Estimated by a model fitted to DFT

4H-silicon carbide (P63mc, No. 186), Ga_Si-Ni_i | ML-HSE | complex binding energy for EF at the CBM (energy released on pairing) 0.08 eV
C (Fd-3m), Be on C's site next to Be on C's site | estimated HSE | complex binding energy for (Be_C–Be_C)^{2-} formed from Be_C^{-} + Be_C^{-} (energy released on pairing) 1.24 eV
wurtzite gallium nitride (P63mc, No. 186), Be_Ga-K_Ga | surrogate HSE | complex binding energy for (Be_Ga–K_Ga)^{-} formed from Be_Ga^{-} + K_Ga^{0} (energy released on pairing) 1.04 eV
diamond cubic silicon, v_Si-Co_i | surrogate HSE | complex binding energy for EF at the VBM (energy released on pairing) 0.91 eV
alpha-beryllium oxide, In_Be-Y_Be | ML-HSE | complex binding energy for (In_Be–Y_Be)^{-} formed from In_Be^{-} + Y_Be^{0} (energy released on pairing) 1.59 eV
rutile germanium dioxide (P42/mnm, No. 136), Al_Ge-Ba_Ge | estimated HSE | complex binding energy for (Al_Ge–Ba_Ge)^{2-} formed from Al_Ge^{-} + Ba_Ge^{-} (energy released on pairing) 0.09 eV
zircon-type hafnium silicate, v_O-v_O | estimated HSE | complex binding energy for (v_O–v_O)^{3-} formed from v_O^{2-} + v_O^{-} (energy released on pairing) 0.69 eV
CaF2 (Fm-3m), As on F's site next to a vacancy of Ca | ML-predicted HSE | complex binding energy for (As_F–v_Ca)^{-} formed from As_F^{+} + v_Ca^{2-} (energy released on pairing) 2.62 eV
3C-gallium phosphide, Mg_Ga-Fe_i | ML-predicted HSE | complex binding energy for neutral defects (energy released on pairing) 1.76 eV
low quartz (silica), B_Si-Cu_i | estimated HSE | complex binding energy for EF at the CBM (energy released on pairing) -0.35 eV
rocksalt magnesium oxide, I_O-Ti_Mg | ML-predicted HSE | complex binding energy for (I_O–Ti_Mg)^{+} formed from I_O^{+} + Ti_Mg^{0} (energy released on pairing) 0.71 eV
monoclinic HfO2 (P21/c), interstitial Co next to interstitial Li | surrogate HSE | complex binding energy for (Co_i–Li_i)^{0} formed from Co_i^{-} + Li_i^{+} (energy released on pairing) 0.56 eV